This document contains no calculations or measurements, only machine-learned estimates of what each named method would give. Some random noise has been added.

For a film of W(110) on CaF2(111) with 13.1 atoms of F per square nanometre at the interface (remark: not checked against measurements), the ML-predicted r2SCAN meta-GGA relaxed film-substrate work of separation is 0.1 J/m^2.
Q: What is the ML-predicted r2SCAN meta-GGA bulk-to-interface segregation energy for interstitial Cu at the interface between HfIr3 and SiGe(110) (remark: an idealized interface)? A: -1.3 eV.
Within the ML-predicted r2SCAN meta-GGA approximation, the segregation energy per dopant atom for the Hf_i defect at the interface of Ge(110) with an overlayer of NbIr3 (remark: an idealized interface) takes the value -3.9 eV.
The table lists the ML-predicted r2SCAN meta-GGA interfacial work of separation for Cu(001) on V-terminated V2AlC(0001) with an amount of C equivalent to 0.31 ML where the two meet (remark: not checked against measurements) as 3.7 J/m^2.
Within the ML-predicted HSE06 hybrid DFT approximation, the binding energy (positive if they attract) (between neutral defects) for Co on Ge's site next to Co on Si's site in zinc-blende SiGe (F-43m, an ordered alloy) takes the value about 0.55 eV.
The ML-predicted r2SCAN meta-GGA minimum segregation energy (interface minus semiconductor interior, at the most favourable site) for the Ni3Sn4/Si(001) interface with Sb substituting for Si (remark: an idealized interface) is -1.6 eV.
[ML-predicted HSE06 hybrid DFT] The binding energy (positive if they attract) (between neutral defects) for a Fe–Pt defect pair (Fe_i–Pt_i) in θ-aluminum(III) oxide (No. 12) is 1.9 eV.
Entry for vanadium at an interstitial site at the buried interface of Ni2Ga3-covered Si(110) (remark: an idealized interface): ML-predicted r2SCAN meta-GGA dopant segregation energy = -2.2 eV.
Our ML-predicted r2SCAN+rVV10 estimate of the relaxed work of separation (impurity left on the energetically preferred surface) for Pd(111) in contact with ZnWO4(010) across an interface containing an amount of Cl equivalent to 1/3 ML (remark: this method failed a lab check: a work of adhesion's change between two substrates) is 0.5 J/m^2.
ML-predicted HSE06 hybrid DFT | La on Ge's site next to interstitial S in zinc-blende SiGe (F-43m, an ordered alloy) | pair binding energy (> 0 is attractive) for neutral defects | 1.67 eV
For a system consisting of the Ti interstitial where PtSn2 (relaxed from COD 1539835) meets Si(001) (remark: an idealized interface), the ML-predicted r2SCAN meta-GGA interface segregation energy (lowest-energy interface site minus semiconductor bulk site) is -0.82 eV.
We consider Bi2O3(-101) covered first with 9.9e14 atoms/cm² of O and then with Ni(111) (remark: this method failed a lab check: a work of adhesion's change between two substrates), for which the ML-predicted r2SCAN+rVV10 relaxed separation work is 0.66 J/m^2.
ML-predicted HSE06 hybrid DFT predicts the pairing energy (isolated neutral defects minus neutral pair, positive if bound) for the nearest-neighbour pair of the F adatom and Bi substituting for S in monolayer WS2 to be 1.6 eV.
The table lists the ML-predicted r2SCAN+rVV10 separation energy per unit area (after relaxation, impurity kept on the side that minimizes the energy) for an interface holding Cl at a coverage of 1.14 ML between In(101) and B-terminated VB2(0001) (remark: this method has passed no lab check, and failed one on pairs that react) as about 0.18 J/m^2.
